Machine-learning estimates, not calculations

{"formula": "2H-MoS2", "sg": "P63/mmc", "case": "Ag at a site normally held by Mo next to the Mg_Mo substitutional defect", "xc": "ML-predicted HSE06", "association energy for Ag_Mo(-1) + Mg_Mo(-1) → Ag_Mo–Mg_Mo(-2) [eV]": 0.78}
{"formula": "ZnSe", "case": "Cr on interstitial sites [+1], zinc-blende", "xc": "ML-estimated r2SCAN", "activation energy for migration [eV]": 0.5}
{"formula": "baddeleyite (ZrO2)", "case": "one O atom in an interstitial position in the first coordination shell of P at a site normally held by O", "xc": "estimated HSE06", "reaction energy gain for P_O(-1) + O_i(-2) → P_O–O_i(-3) [eV]": 0.04}
{"formula": "zinc-blende SiGe", "case": "single S atom replacing Ge and the Y_Si substitutional defect side by side, an ordered alloy", "xc": "ML-estimated HSE06", "Fermi-level-dependent binding energy at mid-gap [eV]": 1.69}
{"formula": "YOF", "sg": "R-3m", "case": "Zr migration by the interstitial mechanism, rhombohedral, charge +2", "xc": "ML-estimated r2SCAN", "activation energy for migration [eV]": 1.98}
{"formula": "cubic Sc2O3", "sg": "Ia-3", "case": "first-neighbour pair formed by the Ga-on-Sc substitution and the Ba_Sc substitutional defect", "xc": "ML-estimated HSE06", "binding energy (positive if they attract) (Ba_Sc(0) + Ga_Sc(0) → Ba_Sc–Ga_Sc(0)) [eV]": 0.88}
{"formula": "HfZrO4", "sg": "Pc", "case": "interstitial Cu beside Te on the O site, an ordered alloy", "xc": "ML-HSE06", "remark": "shallow levels aren't counted", "thermodynamic charge transition level (+4/+2) from the valence band [eV]": 1.62}
{"formula": "crystalline InGaZnO4, with Ga and Zn ordered in rows", "case": "1NN complex of N at a site normally held by O with the Mg_Ga substitutional defect", "xc": "ML-predicted HSE06", "reaction energy gain for Mg_Ga(-1) + N_O(0) → Mg_Ga–N_O(-1) [eV]": -0.2}
{"formula": "h-BN", "sg": "P63/mmc", "case": "nearest-neighbor pair of a Ca atom occupying a B site and B on the N site", "xc": "ML-HSE06", "binding energy (positive if they attract) (between neutral defects) [eV]": 2.38}
{"formula": "monoclinic HfO2", "case": "Ba on Hf's site next to interstitial N", "xc": "estimated HSE06", "remark": "shallow levels aren't counted", "E(0/-1) − E_VBM [eV]": 2.4}
{"formula": "sphalerite ZnTe", "case": "Fe_i interstitial beside a Sn_Zn substitution", "xc": "surrogate HSE06", "remark": "shallow levels aren't counted", "ε(+2/+1) above the valence band maximum [eV]": 0.87}
{"formula": "rhombohedral perovskite LaAlO3", "case": "one Ta atom in place of a host La atom paired with the Ta_La substitutional defect at nearest-neighbour distance", "xc": "surrogate HSE06", "fixed-charge binding energy (q = -2) [eV]": 0.88}
{"formula": "zinc-blende InP", "sg": "F-43m", "case": "S in place of one P atom beside substitutional Cl on the P sublattice", "xc": "ML-HSE06", "binding energy at E_F = the conduction band's bottom [eV]": 0.22}
{"formula": "β-Ga2O3", "case": "Mo on the Ga site next to a Be atom at an interstitial site", "xc": "estimated HSE06", "remark": "shallow levels aren't counted", "location of ε(+4/+3) above the valence band edge [eV]": 1.47}
{"formula": "2H-WSe2", "sg": "P63/mmc", "case": "complex of substitutional Ti on the W sublattice and a V_Se vacancy", "xc": "ML-predicted HSE06", "reaction energy gain for Ti_W(-1) + v_Se(0) → Ti_W–v_Se(-1) [eV]": 0.36}
{"formula": "rock-salt MgO", "case": "substitutional P on the Mg sublattice beside As replacing a Mg atom", "xc": "ML-estimated HSE06", "remark": "shallow levels aren't counted", "distance of the 0/-1 level below the conduction band [eV]": 1.2}
{"formula": "4H-SiC", "case": "one C atom in an interstitial position and Li on the C sublattice on neighbouring sites", "xc": "estimated HSE06", "binding energy, neutral complex from neutral partners [eV]": 4.39}
{"formula": "theta-Al2O3", "case": "vacancy of O next to interstitial Mn", "xc": "estimated HSE06", "remark": "shallow levels aren't counted", "+5/+4 thermodynamic level (from VBM) [eV]": 0.21}
{"formula": "CoSi2", "case": "Cu_Si–V_Si complex, fluorite-type", "xc": "surrogate r2SCAN", "long-range migration barrier [eV]": 1.69}
{"formula": "rutile GeO2", "case": "N in interstitial configuration carrying total charge +2", "xc": "ML-predicted HSE06", "energy barrier for diffusion (excluding formation) [eV]": 1.2}
{"formula": "cubic GaP", "case": "C-on-Ga substitution neighboring vanadium at an interstitial site", "xc": "ML-estimated HSE06", "binding energy of the complex for p-type limit, E_F = E_v (positive means attraction) [eV]": -0.01}
{"formula": "rutile TiO2", "case": "Sc_Ti-V_O pair", "xc": "ML-estimated HSE06", "binding energy associated with Sc_Ti(-1) + v_O(+1) → Sc_Ti–v_O(0) [eV]": -0.03}
{"formula": "litharge-type SnO", "case": "K_i with charge +1", "xc": "ML-predicted HSE06", "migration barrier [eV]": 0.49}
{"formula": "ZnO", "case": "+3 state of Pt_i, wurtzite", "xc": "ML-estimated HSE06", "migration energy [eV]": 1.19}
{"formula": "hexagonal GaN", "case": "Fe on Ga's site next to Na on Ga's site", "xc": "ML-HSE06", "remark": "shallow levels aren't counted", "ε(0/-1) referenced to the valence band edge [eV]": 0.63}
{"formula": "alpha-quartz SiO2", "sg": "P3221", "case": "Si_O-Zr_Si complex", "xc": "ML-estimated HSE06", "fixed-charge binding energy for Si_O(+3) + Zr_Si(0) + 2 h⁺ → Si_O–Zr_Si(+5) [eV]": 4.2}
{"formula": "β-Si3N4", "case": "Se_N-H_i complex", "xc": "surrogate HSE06", "remark": "shallow levels aren't counted", "+2/0 level relative to the VBM [eV]": 2.34}
{"formula": "silicon", "case": "complex of K in place of one Si atom and Sn at a Si site", "xc": "ML-estimated HSE06", "Fermi-level-dependent binding energy at mid-gap [eV]": 0.46}
{"formula": "bixbyite In2O3", "case": "Sr_In-V_In complex", "xc": "ML-predicted HSE06", "binding energy (positive if they attract) (Sr_In(0) + v_In(+1) → Sr_In–v_In(+1)) [eV]": 2.01}
{"formula": "CaF2", "case": "In_i(+1), fluorite-type", "xc": "surrogate HSE06", "kinetic barrier to long-range diffusion [eV]": 1.13}
{"formula": "Ni", "sg": "Fm-3m", "case": "Na migration by the vacancy mechanism, fcc, on Ni's site, paired with a vacancy of Ni", "xc": "estimated r2SCAN", "kinetic barrier to long-range diffusion [eV]": 1.43}
{"formula": "Y3Al5O12", "sg": "Ia-3d", "case": "Ga migration by the interstitial mechanism, garnet, charge +1", "xc": "ML-predicted HSE06", "migration energy [eV]": 0.73}